According to ML-r²SCAN+rVV10, a PrMg(110)/SiGe(110) junction, coincidence cell 2 (remark: this method failed a lab check) has a W_sep of 2.65 J/m2.
According to ML-r²SCAN+rVV10, a BaNb4O6(100)/cubic ZnS(110) junction (remark: this method failed a lab check) has a W_sep of 1.24 J/m2.
According to ML-r²SCAN+rVV10, an In(110)/Bi2TeO6(010) junction (remark: this method failed a lab check) has a W_sep of 1.46 J/m2.
At the ML-r²SCAN+rVV10 level, a ZnV2O6(001)/NaInSe2(10-14) junction (remark: this method failed a lab check) shows a W_sep of 0.58 J/m2.
According to ML-r²SCAN+rVV10, P42/nmc Zn3P2(100) on C2/c LiTa3O8(110) (remark: this method failed a lab check) has a W_sep of 0.75 J/m2.
According to ML-r²SCAN+rVV10, Fm-3m BaS(100) on P21/m V2O5(001) (remark: this method failed a lab check) has a W_sep of 0.57 J/m2.
At the ML-r²SCAN+rVV10 level, P42/nmc ZrO2(001) on Fm-3m VN(100) (remark: this method failed a lab check) shows a W_sep of 1.60 J/m2.
According to ML-r²SCAN+rVV10, a ScAl3C3(0001)/HfSi(001) junction, coincidence cell 2 (remark: this method failed a lab check) has a W_sep of 2.36 J/m2.